Surrogate-model predictions

Task: estimate the ML-estimated r2SCAN result for W hopping between interstitial positions in zinc blende ZnS (F-43m) (q = +2).
Answer: migration barrier 1.14 eV

Q: What does surrogate HSE06 give for C-vacancy-assisted migration of C-site La in 3C-SiC (F-43m) (q = -1)?
A: The migration barrier is 5.33 eV.

Q: What does estimated HSE06 give for Na on Zn's site next to interstitial Be in wurtzite ZnO (P63mc)?
A: The binding energy of the complex (EF at midgap, isolated defects minus complex) is 1.58 eV.

Q: What does estimated HSE06 give for P_S–Se_S in 2H-WS2?
A: The binding energy of the complex (P_S[−] + Se_S[0] ⇌ (P_S–Se_S)[−], isolated defects minus complex) is -0.05 eV.

Q: What does ML-predicted HSE06 give for Se on Te's site next to W on Zn's site in ZnTe (F-43m)?
A: The binding energy of the complex (EF at the CBM, isolated defects minus complex) is 0.28 eV.

Task: estimate the ML-HSE06 result for Hf-vacancy-assisted migration of Hf-site B in polar orthorhombic HfO2 (Pca21) (q = -5).
Answer: migration barrier 2.41 eV

Task: estimate the estimated HSE06 result for Ru_Ge–Cu_i in diamond-cubic Ge (remark: shallow levels aren't counted).
Answer: (0/+) defect level below the bottom of the conduction band 0.02 eV

Q: What does ML-r2SCAN give for Ti-vacancy-assisted migration of Ti-site Be in anatase TiO2 (I41/amd) (q = -6)?
A: The migration barrier is 1.87 eV.

Task: estimate the estimated HSE06 result for Be_Zr–Cl_i in monoclinic ZrO2 (remark: shallow levels aren't counted).
Answer: (2−/−) defect level above the top of the valence band 2.98 eV

Task: estimate the ML-estimated HSE06 result for B-vacancy-assisted migration of B-site La in zinc blende BAs (F-43m) (q = +3).
Answer: migration barrier 4.17 eV

Task: estimate the ML-HSE06 result for Vac_Si–K_i in β-Si3N4 (remark: shallow levels aren't counted).
Answer: (3−/2−) defect level above the top of the valence band 2.65 eV

Q: What does ML-HSE06 give for Na_Mg–Nb_Mg in rock salt MgO (remark: shallow levels aren't counted)?
A: The (+/2+) defect level above the top of the valence band is 2.95 eV.

Task: estimate the estimated HSE06 result for W_Si–Co_i in diamond cubic Si (remark: shallow levels aren't counted).
Answer: (+/2+) defect level above the top of the valence band 0.29 eV

Q: What does surrogate HSE06 give for P_Sc–Zr_Sc in cubic Sc2O3 (Ia-3)?
A: The binding energy of the complex (P_Sc[2−] + Zr_Sc[−] ⇌ (P_Sc–Zr_Sc)[3−], isolated defects minus complex) is 1.21 eV.

Q: What does ML-predicted HSE06 give for Re_Ga–C_i in monoclinic Ga2O3 (remark: shallow levels aren't counted)?
A: The (2+/3+) defect level above the top of the valence band is 1.66 eV.

Task: estimate the ML-estimated r2SCAN result for F hopping between interstitial positions in fcc Ir (Fm-3m).
Answer: migration barrier 1.18 eV

Q: What does surrogate HSE06 give for Se on O's site next to Ta on Sn's site in rutile SnO2 (P42/mnm)?
A: The binding energy of the complex (EF at the CBM, isolated defects minus complex) is -0.02 eV.

Task: estimate the ML-HSE06 result for Al-vacancy-assisted migration of Al-site Sb in corundum Al2O3 (R-3c) (q = -1).
Answer: migration barrier 2.59 eV

Task: estimate the surrogate HSE06 result for Ge_Hf–La_Hf in ordered Hf0.5Zr0.5O2 (Pc) (ordered alloy structure) (remark: shallow levels aren't counted).
Answer: (3−/−) defect level above the top of the valence band 4.45 eV

Q: What does ML-estimated HSE06 give for As on N's site next to Ti on Ga's site in wurtzite GaN (P63mc) (remark: shallow levels aren't counted)?
A: The (0/+) defect level above the top of the valence band is 2.75 eV.

Q: What does surrogate HSE06 give for As_S–Ti_Mo in 2H-MoS2 (P63/mmc)?
A: The binding energy of the complex (neutral defects, isolated defects minus complex) is 0.43 eV.

Task: estimate the surrogate HSE06 result for La_Zn–Li_Zn in zinc blende ZnSe.
Answer: binding energy of the complex (La_Zn[+] + Li_Zn[−] ⇌ (La_Zn–Li_Zn)[0], isolated defects minus complex) 0.45 eV

Q: What does estimated r2SCAN give for W hopping between interstitial positions in tetragonal SrTiO3 (I4/mcm) (q = +2)?
A: The migration barrier is 2.01 eV.

Task: estimate the ML-r2SCAN result for vanadium migration by the interstitial mechanism in Cu2O (Pn-3m) (cuprite, charge 0).
Answer: migration barrier 0.68 eV